According to ML-r²SCAN+rVV10, C18H22N4O6 (R-3c) has a m*_DOS (electrons) of 8.3 m0.
According to ML-DFT (r2SCAN), CdNi(SeCN)4 (I-4, #82) has a m*_DOS (electrons) of 9.6 m0.